Pd3B on Ga2AsP(001) by ML-r2SCAN with HSE06 band edges (remark: this method failed a lab check) -> electron barrier 1.16 eV
YAuSO6 (P2_1/m, #11) by ML-DFT (r2SCAN) -> electronic permittivity 3.79
P6_3/mmc TaS2(0001)/P4/nmm CaHI(001) by ML-r2SCAN+rVV10 with HSE06 band edges (remark: this method failed a lab check) -> electron barrier 3.34 eV
Sr3Pd8In (R3m) by ML-DFT (r2SCAN) -> energy of formation -0.58 eV per atom
Ag(001) coating on orthorhombic perovskite-structured NaTaO3(120) by ML-r2SCAN+rVV10 (remark: this method failed a lab check) -> work of separation 0.49 J/m²
R-3m KPrS2(0001) with a P6_3/m Ca5P3O12F(0001) overlayer by ML-r2SCAN+rVV10 with HSE06 band edges (remark: 4f levels left out) -> valence offset (film less substrate) -2.93 eV
La3As2 (lanthanum arsenide) (R-3, #148), (10-11)-oriented surface by ML-DFT (r2SCAN) -> adsorption energy of CO by r2SCAN -2.91 eV
amorphous (SiO2)0.5(ZnO)0.284(B2O3)0.136(CaO)0.08 by ML-DFT (r2SCAN) (remark: a learned potential made the glass) -> static dielectric constant 6.08
ZrPd3 on top of 4H-SiC(0001) by ML-r2SCAN with HSE06 band edges (remark: this method failed a lab check) -> electron barrier 1.58 eV
LaBi3Te6 (lanthanum bismuth telluride) (R-3m, #166), temperature: 300 by ML-r2SCAN+rVV10 -> mean lattice thermal conductivity with one isotope of each element at 300 K by the Boltzmann equation in r2SCAN 1.29 W/(m K)
AgBi2SbS6 (R3, #146) by ML-HSEsol (remark: without LO-TO splitting) -> top optical phonon 334 cm⁻¹
R-3c Ga2O3(10-11) with a F-43m CdTe(110) overlayer, fit 3 by ML-r2SCAN+rVV10 with HSE06 band edges -> valence offset (film less substrate) 3.04 eV